Pm-3m YPt3(100) on P-3m1 HfS2(0001) was studied in ML-r2SCAN+rVV10, where its minimum distance across the interface d_min equals 2.34 Å.
zinc phosphide (001) covered by aluminum(111) was studied in ML-r2SCAN+rVV10, where its minimum distance across the interface d_min equals 2.47 Å.
Within ML-r2SCAN+rVV10, magnesium fluoride (110) covered by palladium diantimonide (100) is found to have a minimum distance across the interface d_min of 2.77 Å.
LSO(20-1) covered by ZrRu(110) was studied in ML-r2SCAN+rVV10, where its minimum distance across the interface d_min equals 2.13 Å.
tin selenide (100) [Pnma] covered by scandium arsenide (100) was studied in ML-r2SCAN+rVV10, where its minimum distance across the interface d_min equals 2.94 Å.
Within ML-r2SCAN+rVV10, bismuth diselenide (100) covered by GeAsSe(001) is found to have a minimum distance across the interface d_min of 3.21 Å.
Within ML-r2SCAN+rVV10, niobium monoboride (010) covered by bismuth ruthenate (111), fit 4 is found to have a minimum distance across the interface d_min of 1.95 Å.
4H silicon carbide (11-20) covered by Ag3Sn(100) was studied in ML-r2SCAN+rVV10, where its minimum distance across the interface d_min equals 2.23 Å.